Compound, Symmetry, System, Method, Remark, Result
LaAgZn11, C2/m, (111) surface, ML-r2SCAN, -, surface energy 1.12 J/m2
HgRbKBrClF2, "P21/c, monoclinic", -, ML-r2SCAN+rVV10, -, mean electron mass 0.66 m_e
Pd6PH2, "P2221, orthorhombic", -, ML-r2SCAN, -, bulk modulus 172 GPa
Ti7Nb6, "R-3m, rhombohedral", "neutral V_Ti center, in the titanium-rich limit", ML-r2SCAN, -, defect formation energy 2.30 eV
Ga3O3N, "Pm, monoclinic", -, ML-r2SCAN, -, hole mass 2.91 m_e
Ta2S(001) surface, "P4/nmm, tetragonal", -, ML-rev-vdW-DF2, -, work function 3.94 eV
C20H22O4(10-11) surface, "R3m, rhombohedral", from the bulk band edges, ML-r2SCAN, -, ionization energy 5.67 eV
a-GeAsTeSe (atomic ratio Ge:As:Te:Se = 46:24:19:11), -, -, ML-r2SCAN+rVV10, a learned potential made the glass, Young's modulus 36.9 GPa
VGa2LiN4, "Pmn21, orthorhombic", temperature: 300 K, ML-r2SCAN, -, isotopically pure lattice thermal conductivity 46 W/(m K)
Fm-3m TiN(100) on R-3c Al2O3(0001), -, -, ML-r2SCAN+rVV10 with HSE06 band edges, this method failed a lab check, electron barrier 3.61 eV
"Al0.1875Ga0.8125As0.4375P0.5625/InxGa1−xP (x = 0.375) heterojunction, pseudomorphic on In0.3125Ga0.6875P(001)", -, -, ML-HSE06 + SOC, this method failed a lab check, electron barrier from the first layer into the second 0.00 eV
AlCuNa, "Pnma, orthorhombic", -, ML-r2SCAN, -, bulk modulus 51.4 GPa